# Estimates from a network trained on simulations for materials that may not exist

compound & symmetry & functional & E(VB) − E(VB−1) in the spin channel of the valence-band maximum [eV] \\
\hline
MnKBr4 & P-1 & ML-r2SCAN+U+rVV10 & 0.046 \\
Mo4K5AsO16 & P-1 & ML-DFT-r2SCAN & 0.034 \\
Mo2Cs4S3O3 & P-1 & ML-r2SCAN+rVV10 & 0.173 \\
Cu2Sr2SeSF2 & P4mm & ML-DFT-r2SCAN & 0.000 \\